A fitted model's guesses for real and hypothetical materials (not calculations)

Crystal & Symmetry & Method & Remark & Predicted energy band gap [eV] \\
\hline
DyRuSi$_{3}$Tm & P6$_{3}$/mmc, no. 194 & ML-r2SCAN meta-GGA & 4f levels left out & 0.00 \\